These calculated values have been blurred a little, so none is exact

1. silicon, complex of a Bi_Si substitution and Bi at a Si site: approximate HSE06 energy lowering upon pairing, Bi_Si(+1) + Bi_Si(+1) → Bi_Si–Bi_Si(+2) -0.31 eV
2. bixbyite Y2O3, O at an interstitial site in the first coordination shell of the Zr_Y substitutional defect: approximate HSE06 binding energy (positive if they attract) (between neutral defects) 2.64 eV
3. GaN (space group P63mc), Al migration by the interstitial mechanism, wurtzite, charge +1: approximate HSE06 kinetic barrier to long-range diffusion (within the (0 0 1) plane) 1.63 eV
4. HfO2 (space group Pca21), C on O's site next to Zr on Hf's site: approximate HSE06 (remark: C_O–Zr_Hf(+6) has rearranged away from the named sites; the host may rearrange around C_O–Zr_Hf(+6); C_O–Zr_Hf(+6) may not be converged; the host may rearrange around C_O(+6); C_O(+6) may not be converged) pair binding energy at total charge +6 -0.04 eV
5. Si3N4, diffusing Be interstitials in the +2 charge state, β-phase: approximate HSE06 rate-limiting migration barrier (along [0 0 1]) 0.59 eV
6. α-Al2O3, Cl on O's site next to Hf on Al's site: approximate HSE06 (remark: the host may rearrange around Cl_O–Hf_Al(-2); the host may rearrange around Cl_O(-1)) association energy for Cl_O(-1) + Hf_Al(-1) → Cl_O–Hf_Al(-2) 1.89 eV
7. monoclinic ZrO2 (space group P21/c), lanthanum substituting for zirconium beside hafnium at a zirconium site: approximate HSE06 (remark: the host may rearrange around Hf_Zr–La_Zr(+1)) +1/0 level, VBM-referenced -0.01 eV
8. 4H-SiC, Mg substituting for Si next to the Mg-on-Si substitution: approximate HSE06 (remark: Mg_Si–Mg_Si can rearrange into a lower defect) energy released by the reaction Mg_Si(0) + Mg_Si(0) → Mg_Si–Mg_Si(0) 0.42 eV
9. bulk 2H-WSe2, interstitially diffusing N in the -1 charge state: approximate r2SCAN kinetic barrier to long-range diffusion (within the (0 0 1) plane) 2.54 eV
10. wurtzite AlN, nearest-neighbor pair of lithium substituting for aluminum and substitutional lithium on the aluminum sublattice: approximate HSE06 (remark: Li_Al–Li_Al can rearrange into a lower defect) binding energy associated with Li_Al(-1) + Li_Al(-1) → Li_Al–Li_Al(-2) -0.01 eV
11. quartz (SiO2) (space group P3221), S at an O site next to a Li_i interstitial: approximate HSE06 (remark: the host may rearrange around S_O–Li_i(0)) neutral binding energy 0.27 eV
12. Hf0.5Zr0.5O2 in hafnia's polar orthorhombic form, with Hf and Zr in alternate (001) planes, Mg on Hf's site next to Ta on Hf's site: approximate HSE06 (remark: some electrons of Mg_Hf–Ta_Hf(-5) may be the host's own; Mg_Hf–Ta_Hf(-5) may not be converged) ε(-2/-5) referenced to the valence band edge 5.3 eV